Machine-learning estimates, not calculations

{"formula": "3C-SiC", "case": "B on C's site next to S on C's site", "xc": "ML-HSE06", "energy lowering upon pairing, B_C(-1) + S_C(+2) → B_C–S_C(+1) [eV]": 0.95}
{"formula": "α-Al2O3", "case": "Hf_Al-S_O pair", "xc": "surrogate HSE06", "binding energy (positive if they attract) (Fermi level at the valence band's top) [eV]": -1.2}
{"formula": "HfZrO4", "sg": "Pc", "case": "nearest-neighbour configuration of a single F interstitial and Y substituting for Hf, an ordered alloy", "xc": "ML-predicted HSE06", "pair binding energy at total charge +1 [eV]": 1.03}
{"formula": "silicon", "case": "nearest-neighbour pair of one Cl atom in an interstitial position and Ga at a site normally held by Si", "xc": "estimated HSE06", "neutral-state association energy [eV]": 1.84}
{"formula": "wurtzite GaN", "case": "nearest-neighbour configuration of Hf substituting for Ga and Mn occupying one Ga site", "xc": "ML-predicted HSE06", "complex binding energy, Hf_Ga(+1) + Mn_Ga(+1) → Hf_Ga–Mn_Ga(+2) [eV]": -0.23}
{"formula": "zircon-type ZrSiO4", "case": "1NN complex of Nb substituting for Si with Sc at a site normally held by Si", "xc": "surrogate HSE06", "binding energy (positive if they attract) (Nb_Si(+1) + Sc_Si(0) → Nb_Si–Sc_Si(+1)) [eV]": 0.2}
{"formula": "α-quartz SiO2", "sg": "P3221", "case": "substitutional Cu on the Si site as a nearest neighbour of substitutional Ag on the Si site", "xc": "ML-HSE06", "fixed-charge binding energy for Ag_Si(0) + Cu_Si(0) → Ag_Si–Cu_Si(0) [eV]": 1.86}
{"formula": "β-Si3N4", "sg": "P63/m", "case": "boron at a silicon site next to a lithium interstitial", "xc": "ML-predicted HSE06", "binding energy (positive if they attract) (between neutral defects) [eV]": 5.48}